Machine-learning estimates, not calculations

zinc-blende GaAs (space group F-43m), Fe on Ga's site next to interstitial O | estimated DFT-HSE06 | binding energy (positive if they attract) (Fermi level at mid-gap): 0.16 eV
ferroelectric orthorhombic hafnium oxide, W-C pair ($\mathrm{W_{Hf}}$–$\mathrm{C_{O}}$) | surrogate DFT-HSE06 (remark: shallow levels aren't counted) | transition level above valence band (+8/+6): 1.6 eV
monoclinic zirconia (space group P2$_1$/c), Cl-In pair ($\mathrm{Cl_{i}}$–$\mathrm{In_{Zr}}$) | ML-estimated DFT-HSE06 (remark: shallow levels aren't counted) | transition level below conduction band (+1/0): 4.27 eV
low quartz (silica), pair made of a vanadium interstitial and O-site F | surrogate DFT-HSE06 (remark: shallow levels aren't counted) | transition level below conduction band (-1/-2): 0.26 eV